Estimates, from a fitted model

# ML-estimated band gap [eV]; ML-estimated isotropic shear modulus [GPa]; ML-estimated thermal conductivity [W/(m K)]; ML-estimated ε_0
LiIn0.99Bi0.01O2, 4.0 57 5.4 16.2
Rb2Ge0.9Sn0.1F6, 7.9 11.6 1.84 5.8
Bi3Se2N0.25Cl0.75O11, 3.6 24.3 1.02 25.1
Na2TiGe, 0.53 18.5 2.47 17.5
GaSi4S8, 3.2 15.2 2.16 7.5
CsBe1.92Cu0.08F5, 5.2 14.7 1.92 4.57
Ba4Si3O9Cl2, 6.1 30.3 1.88 9.5
Sm2TeS2 (Immm), 2.2 26.4 2.11 16.1
Rb0.03Ag0.97P, 1.2 21.4 0.97 15.1
RbScZrS4, 1.9 23.5 1.55 21.1
CdTeSb0.003Bi0.007, 1.5 13.8 3.75 10.8
CsZr0.3W1.7O6, 3.5 35.6 1.46 25.5
Sb4.96Ta0.04ClO7 (P21/c), 3.1 20.3 1.48 15.3
In0.65Ga1.35MgSe4, 2.6 18.0 1.58 9.5
Hg3Sb6SeO11, 2.3 16.3 0.99 16.2
Ga3SmSSe3, 1.8 22.5 1.98 13.1
RbHf2Cu0.96Ag0.04Se5, 1.0 22.0 0.91 22.0
PrBr0.97F0.03O, 4.7 33.6 2.35 13.8
I0.96Br0.04B3, 2.9 48.3 14.9 8.0
Ga0.95B0.05N, 3.4 121 34.2 10.2
CuBF5, 4.3 16.3 2.74 4.24
Na0.95Cs0.05Cl, 8.4 13.7 3.83 5.8
Li2ZrTe0.96Se0.04O6, 4.0 86 4.27 21.3
CrAg(BiSe3)2, 0.39 17.7 0.56 34.8